# Output of a DFT surrogate for possibly hypothetical materials (not calculations)

## amorphous Co36Al27P24Zn13 oxide
ML-r2SCAN+rVV10 results
remark: a learned potential made the glass
mass per unit volume: 3.76 g cm⁻³

## a-In₂O₃-SiO₂-MgO (molar ratio 41.8:42.6:15.6)
ML-r2SCAN+rVV10 results
remark: a learned potential made the glass
mass per unit volume: 5.21 g cm⁻³

## In₅₆Ta₃₅Zr₉ metallic glass
ML-r2SCAN+rVV10 results
remark: a learned potential made the glass
mass per unit volume: 10.33 g cm⁻³

## a-Si₀.₇₃B₀.₂₇O₀.₈₆N₀.₆₇
ML-r2SCAN+rVV10 results
remark: a learned potential made the glass
mass per unit volume: 2.45 g cm⁻³

## a-Te₅₅Ge₃₀Se₁₅
ML-r2SCAN+rVV10 results
remark: a learned potential made the glass
mass per unit volume: 5.16 g cm⁻³

## amorphous Fe78P8Si6Ta8
ML-r2SCAN results
remark: a learned potential made the glass
mass per unit volume: 8.37 g cm⁻³

## amorphous Al64Ni29Si7 oxide
ML-r2SCAN+rVV10 results
remark: a learned potential made the glass
mass per unit volume: 3.60 g cm⁻³

## a-Hf₀.₆₉Al₀.₂₆Sc₀.₀₅O₁.₃₆N₀.₃₂
ML-r2SCAN+rVV10 results
remark: a learned potential made the glass
mass per unit volume: 8.17 g cm⁻³

## amorphous Sb41Se26S33
ML-r2SCAN+rVV10 results
remark: a learned potential made the glass
mass per unit volume: 4.62 g cm⁻³

## Ni₉₀Ta₅Al₃Cu₂ metallic glass
ML-r2SCAN results
remark: a learned potential made the glass
mass per unit volume: 9.58 g cm⁻³

## a-CaO-Y₂O₃ (molar ratio 79.5:20.5)
ML-r2SCAN+rVV10 results
remark: a learned potential made the glass
mass per unit volume: 3.68 g cm⁻³

## amorphous Ta44Ti29Co27
ML-r2SCAN results
remark: a learned potential made the glass
mass per unit volume: 11.54 g cm⁻³

## amorphous Sn50S28Si22 oxide
ML-r2SCAN+rVV10 results
remark: a learned potential made the glass
mass per unit volume: 4.32 g cm⁻³

## amorphous Ta₂O₅-doped SiO₂ (11.1 mol% Ta₂O₅)
ML-r2SCAN+rVV10 results
remark: a learned potential made the glass
mass per unit volume: 3.31 g cm⁻³

## a-Bi₂O₃-GeO₂-HfO₂ (molar ratio 37.9:48.3:13.8)
ML-r2SCAN+rVV10 results
remark: a learned potential made the glass
mass per unit volume: 7.36 g cm⁻³

## a-Se₄₂Ge₂₇Al₂₁As₁₀
ML-r2SCAN+rVV10 results
remark: a learned potential made the glass
mass per unit volume: 4.37 g cm⁻³

## amorphous Ba68Ti17W15 oxide
ML-r2SCAN+rVV10 results
remark: a learned potential made the glass
mass per unit volume: 5.46 g cm⁻³

## Bi₇₀Ni₁₅B₁₅ metallic glass
ML-r2SCAN results
remark: a learned potential made the glass
mass per unit volume: 8.57 g cm⁻³

## a-TiO₂-B₂O₃-SiO₂ (molar ratio 67:11.7:21.2)
ML-r2SCAN+rVV10 results
remark: a learned potential made the glass
mass per unit volume: 3.13 g cm⁻³

## a-Sb₄₇Se₄₅S₅Ge₃
ML-r2SCAN+rVV10 results
remark: a learned potential made the glass
mass per unit volume: 5.26 g cm⁻³

## a-ZrO₂-HfO₂-Y₂O₃-SiO₂ (molar ratio 45.2:27.1:13:14.7)
ML-r2SCAN+rVV10 results
remark: a learned potential made the glass
mass per unit volume: 6.03 g cm⁻³

## Co₄₉Ga₃₅Ge₁₆ metallic glass
ML-r2SCAN results
remark: a learned potential made the glass
mass per unit volume: 8.17 g cm⁻³

## amorphous Al77B20Zr3 oxide
ML-r2SCAN+rVV10 results
remark: a learned potential made the glass
mass per unit volume: 3.06 g cm⁻³

## a-Ga₅₂Se₂₆S₂₂
ML-r2SCAN+rVV10 results
remark: a learned potential made the glass
mass per unit volume: 4.49 g cm⁻³

## amorphous Sn41Ga39Al20 oxide
ML-r2SCAN+rVV10 results
remark: a learned potential made the glass
mass per unit volume: 5.61 g cm⁻³

## Ni₅₂Ta₃₇Co₇Si₄ metallic glass
ML-r2SCAN results
remark: a learned potential made the glass
mass per unit volume: 12.90 g cm⁻³

## a-HfO₂-ZrO₂-La₂O₃ (molar ratio 58.1:30.2:11.7)
ML-r2SCAN+rVV10 results
remark: a learned potential made the glass
mass per unit volume: 7.66 g cm⁻³

## amorphous Ag4Te89Se7
ML-r2SCAN+rVV10 results
remark: a learned potential made the glass
mass per unit volume: 5.89 g cm⁻³

## Zr₄₄Cu₃₇Ir₁₄Co₅ metallic glass
ML-r2SCAN results
remark: a learned potential made the glass
mass per unit volume: 9.16 g cm⁻³

## a-Ga₅₉Se₄₁
ML-r2SCAN+rVV10 results
remark: a learned potential made the glass
mass per unit volume: 5.02 g cm⁻³

## a-Al₂O₃-MgO-B₂O₃ (molar ratio 63.5:26.1:10.4)
ML-r2SCAN+rVV10 results
remark: a learned potential made the glass
mass per unit volume: 2.99 g cm⁻³

## a-Ta₂O₅-SiO₂ (molar ratio 55:45)
ML-r2SCAN+rVV10 results
remark: a learned potential made the glass
mass per unit volume: 5.98 g cm⁻³